Surrogate-model predictions

compound & functional & remark & result \\
\hline
face-centered cubic silver(110) covered by tetragonal Mo₅Ge₃(101) & ML-r2SCAN+rVV10 & - & work of interfacial separation 2.2 J m⁻² \\
cubic gallium antimonide (110) covered by β′-TaRu(101) & ML-r2SCAN+rVV10 & this method failed a lab check: work of separation & work of interfacial separation 2.29 J m⁻² \\
Mg(0001) on ZrSi(210) (FeB structure) & ML-r2SCAN+rVV10 & this method has passed no lab check, and failed one on pairs that react & work of separation (WoS) 1.82 J m⁻² \\
tin selenide (111) (Cmcm) covered by rhombohedral barium hexafluorogermanate (112̄0) & ML-r2SCAN+rVV10 & - & work of interfacial separation 0.23 J m⁻² \\
C2/m Ta2Te3(20-1) on P63/mcm Mn5Ge3(10-10) & ML-r2SCAN+rVV10 & - & work of interfacial separation 0.7 J m⁻² \\
Cmcm Hf3AlN(001) on Pnma TiSi(001) & ML-r2SCAN+rVV10 & - & work of interfacial separation 2.91 J m⁻² \\
trigonal CaCd₂As₂(0001) covered by hexagonal ruthenium(0001) & ML-r2SCAN+rVV10 & this method failed a lab check: work of separation & work of interfacial separation 1.96 J m⁻² \\
Im-3m Na(110) on I41/a CaMoO4(112) & ML-r2SCAN+rVV10 & this method failed a lab check: work of separation & work of interfacial separation 0.79 J m⁻² \\
orthorhombic nickel germanide (001) covered by hexagonal LaCu₂(101̄1) & ML-r2SCAN+rVV10 & - & work of interfacial separation 2.49 J m⁻² \\
titanium aluminide (101) on ditantalum silicide (112) & ML-r2SCAN+rVV10 & this method has passed no lab check, and failed one on pairs that react & work of separation (WoS) 3.69 J m⁻² \\
Pm-3m KZnF3(110) on R-3m KPrS2(10-14) & ML-r2SCAN+rVV10 & - & work of interfacial separation 0.65 J m⁻² \\
tetragonal tantalum arsenide (103) covered by orthorhombic Ir₂Si(010) & ML-r2SCAN+rVV10 & - & work of interfacial separation 2.73 J m⁻² \\
Im-3m V(110) on Pnma Ni2Ge(001) & ML-r2SCAN+rVV10 & - & work of interfacial separation 4.92 J m⁻² \\
monoclinic magnesium metavanadate (001) covered by tetragonal pentatungsten trisilicide (110) & ML-r2SCAN+rVV10 & this method failed a lab check: work of separation & work of interfacial separation 2.12 J m⁻² \\
monoclinic vanadium pentoxide (001) covered by zircon-type terbium vanadate (100) & ML-r2SCAN+rVV10 & - & work of interfacial separation 0.5 J m⁻² \\
wurtz-stannite AgCd₂GaS₄(010) covered by hexagonal Y₅Ge₃(101̄0) & ML-r2SCAN+rVV10 & this method failed a lab check: work of separation & work of interfacial separation 2.29 J m⁻² \\